Formula & Functional & Remark & n-type Schottky barrier [eV] \\
\hline
Fm-3m ScS(100) on I-42d AgInS2(110) & ML-r²SCAN+rVV10 with HSE06 band edges & this method failed a lab check & -0.04 \\
cubic TiN(100) contact to cubic GaAs(110) & ML-r²SCAN+rVV10 with HSE06 band edges & this method failed a lab check & 0.79 \\
orthorhombic Pt$_3$Ge$_2$(100) contact to tetragonal Cu$_2$CdSiTe$_4$(001) & ML-r²SCAN+rVV10 with HSE06 band edges & this method failed a lab check & 0.54 \\
L12 ScRh$_3$(110) contact to rock-salt MgO(100) & ML-r²SCAN+rVV10 with HSE06 band edges & this method failed a lab check & 3.08 \\
P63/mmc Tl(0001) on P-4m2 AlInP2(100) [zincblende (110)] & ML-r²SCAN+rVV10 with HSE06 band edges & this method failed a lab check & 1.19 \\
cubic MgPd(110) contact to hexagonal InGaO$_3$(0001) & ML-r²SCAN+rVV10 with HSE06 band edges & this method failed a lab check & -0.23 \\
Fm-3m NiSi2(110) on F-43m ScPdSb(110) & ML-r²SCAN+rVV10 with HSE06 band edges & this method failed a lab check & 0.35 \\
tetragonal NbP(001) contact to hexagonal GaS(0001) & ML-r²SCAN+rVV10 with HSE06 band edges & this method failed a lab check & 1.08 \\
monoclinic Pd$_7$Se$_2$(001) contact to orthorhombic ZnGeN$_2$(120) & ML-r²SCAN+rVV10 with HSE06 band edges & this method failed a lab check & 1.67 \\
P63/mmc Ti(10-10) on P-4m2 AlInP2(001) [zincblende (100)] & ML-r²SCAN+rVV10 with HSE06 band edges & this method failed a lab check & 1.02 \\
cubic Sc$_3$InN(110) contact to hexagonal InN(0001)A & ML-r²SCAN+rVV10 with HSE06 band edges & this method failed a lab check & -0.67 \\
I4/mmm MoSi2(001) on Fd-3m Ge(111) & ML-r²SCAN+rVV10 with HSE06 band edges & this method failed a lab check & 0.70 \\
body-centered tetragonal In(110) contact to rhombohedral AlF$_3$(01$\bar{1}$2) & ML-r²SCAN+rVV10 with HSE06 band edges & this method failed a lab check & 1.39 \\
bcc Nb(110) contact to orthorhombic La$_2$TiO$_5$(010) & ML-r²SCAN+rVV10 with HSE06 band edges & this method failed a lab check & 0.88 \\
Cmcm YGe(001) on C2/c Y2SiO5(10-1) & ML-r²SCAN+rVV10 with HSE06 band edges & this method failed a lab check & 1.66 \\
rock-salt PaN(111) contact to tetragonal Cu$_2$HgGeS$_4$(001) & ML-r²SCAN+rVV10 with HSE06 band edges & this method failed a lab check & 0.57 \\